Estimated by a model fitted to DFT

Task: estimate the estimated r2SCAN+rVV10 result for I41/amd MoB(001) on R-3m BaNiF6(10-10) (remark: this method failed a lab check: work of separation).
Answer: ideal work of separation 1.5 J m-2

Q: What does estimated r2SCAN+rVV10 give for P21/c SrNb2O6(010) on P21/m Bi2In4S9(001)?
A: The ideal work of separation is 0.86 J m-2.